## (10-14) Mn3Sb2Te6 surface in No. 167
ML-r2SCAN results
ionization energy: 4.79 eV

## (001) K2AlF5 surface in No. 63
ML-r2SCAN results
ionization energy: 7.36 eV

## (10-11) BaMn2F6 surface in No. 162
ML-r2SCAN+U results
ionization energy: 5.47 eV

## (110) Ga2CO surface in No. 33
ML-r2SCAN results
ionization energy: 5.14 eV

## (11-20) Si6O9N2 surface in No. 167
ML-r2SCAN results
ionization energy: 6.75 eV

## Ba2PtSi2O7 in P-421m, (100) surface
ML-r2SCAN+rVV10 results
ionization energy: 5.05 eV

## (110) LiErI2 surface in No. 122
ML-r2SCAN+rVV10 results
remark: 4f levels left out
ionization energy: 3.70 eV

## (010) C24H28Nd2O26 surface in No. 2
ML-r2SCAN+rVV10 results
remark: 4f levels left out
ionization energy: 6.02 eV

## (001) Ag2CdGeTe4 surface in No. 121
ML-r2SCAN results
ionization energy: 5.03 eV

## (011) Ge6Sn7O26 surface in No. 14
ML-r2SCAN results
ionization energy: 7.89 eV

## LiFeSiO4 in Pc, (010) surface
ML-r2SCAN+rVV10 results
ionization energy: 6.43 eV

## (0001) MgCrReO6 surface in No. 149
ML-r2SCAN results
ionization energy: 6.46 eV

## (010) C17H19ClO surface in No. 2
ML-r2SCAN+rVV10 results
ionization energy: 5.14 eV

## (001) Ni5SiO7 surface in No. 12
ML-r2SCAN+U results
ionization energy: 5.59 eV

## NaTl3Te2 in C2/m, (10-1) surface
ML-r2SCAN+rVV10 results
ionization energy: 4.11 eV

## (001) MoZrO5 surface in No. 85
ML-r2SCAN+U+rVV10 results
ionization energy: 8.76 eV

## Ge2CdCaSeS3 in Pc, (010) surface
ML-r2SCAN results
ionization energy: 5.16 eV

## (101) Sr5TaSbN4 surface in No. 129
ML-r2SCAN+rVV10 results
ionization energy: 2.51 eV

## (210) Cs3HgCl5 surface in No. 140
ML-r2SCAN results
ionization energy: 5.99 eV

## (110) NaSrAs surface in No. 216
ML-r2SCAN results
ionization energy: 3.51 eV

## (110) SrCuO surface in No. 139
ML-r2SCAN results
ionization energy: 3.10 eV

## LuSc7O12 in C2/c, (111) surface
ML-r2SCAN results
ionization energy: 6.25 eV

## (101) C20H42S2 surface in No. 2
ML-r2SCAN results
ionization energy: 4.85 eV

## (100) Ca3BSbN2 surface in No. 19
ML-r2SCAN+rVV10 results
ionization energy: 3.06 eV

## (001) BaGa2Ti2O8 surface in No. 15
ML-r2SCAN results
ionization energy: 6.41 eV

## (130) Sc8MoW3N16 surface in No. 63
ML-r2SCAN results
ionization energy: 4.49 eV

## (101) SiS2 surface in No. 122
ML-r2SCAN results
ionization energy: 6.61 eV

## (100) GeSbO3F surface in No. 14
ML-r2SCAN+rVV10 results
ionization energy: 7.11 eV

## (0001) hexagonal perovskite Ba5Nb4O15 surface
ML-r2SCAN+rVV10 results
ionization energy: 5.18 eV

## RbCdBr3 in Pnma, (110) surface
ML-r2SCAN results
ionization energy: 6.57 eV

## (021) Sr4La2Ti8O21 surface in No. 61
ML-r2SCAN+U+rVV10 results
ionization energy: 3.40 eV

## (110) CuGaAl4Se8 surface in No. 111
ML-r2SCAN results
ionization energy: 5.62 eV